Surrogate-model predictions

Compound	Method	Remark	W_sep [J/m^2]
film of LuS(100) (Fm-3m) on Cu3VS4(100) (P-43m)	ML-r²SCAN+rVV10	this method failed a lab check: work of separation	1.42
film of Ru7B3(10-10) (P63mc) on RuB2(001) (Pmmn)	ML-r²SCAN+rVV10	-	5.23
film of Pb(100) (Fm-3m) on Cr2O3(0001) (R-3c)	ML-r²SCAN+rVV10	this method failed a lab check: work of separation	1.18
film of CuAl2(110) (I4/mcm) on ZrSi(111) (Cmcm)	ML-r²SCAN+rVV10	-	2.22
Rh(001) on PtSi(210) (MnP structure)	ML-r²SCAN+rVV10	this method has passed no lab check, and failed one on pairs that react	4.01
film of YGe3(010) (Cmcm) on Ac2O3(01-11) (P-3m1)	ML-r²SCAN+rVV10	this method failed a lab check: work of separation	1.24
film of CdSnP2(100) (I-42d) on Ga2O3(100) (C2/m)	ML-r²SCAN+rVV10	-	0.32
film of TmMg(100) (Pm-3m) on Mg(10-10) (P63/mmc)	ML-r²SCAN+rVV10	-	1.72
film of MgO(100) (Fm-3m) on PbTe(100) (Fm-3m)	ML-r²SCAN+rVV10	-	0.38
film of ScSe(100) (Fm-3m) on Y2BiO2(001) (I4/mmm)	ML-r²SCAN+rVV10	-	1.41
film of Ti4O5(001) (I4/m) on NaBr(100) (Fm-3m)	ML-r²SCAN+rVV10	this method failed a lab check: work of separation	0.6
film of Pt2Ge(11-21) (P-62m) on Ho2O2Se(01-11) (P-3m1)	ML-r²SCAN+rVV10	this method failed a lab check: work of separation	1.29
film of BN(0001) (P63/mmc) on MgPdF6(0001) (R-3)	ML-r²SCAN+rVV10	-	0.7
film of TmOI(001) (P4/nmm) on BP(110) (F-43m)	ML-r²SCAN+rVV10	-	0.2
film of SrHCl(001) (P4/nmm) on SrTiO3(100) (Pm-3m)	ML-r²SCAN+rVV10	-	0.64
film of YbSi2(11-21) (P6/mmm) on Ti9Se2(010) (Pbam)	ML-r²SCAN+rVV10	-	2.32